HgCdTe2(001) [zincblende (100)] on top of InP(110)
functional: ML-r2SCAN+rVV10 with HSE06 band edges
conduction offset (film less substrate): -0.60 eV

Na2PtO2(001) on top of SrAu2O4(110)
functional: ML-r2SCAN+rVV10 with HSE06 band edges
conduction offset (film less substrate): 0.93 eV

MgNb2O6(010) on top of AlF3(01-12)
functional: ML-r2SCAN+rVV10 with HSE06 band edges
conduction offset (film less substrate): -3.04 eV

Ca2Sn(001) on top of CaWO4(001)
functional: ML-r2SCAN+rVV10 with HSE06 band edges
conduction offset (film less substrate): 0.07 eV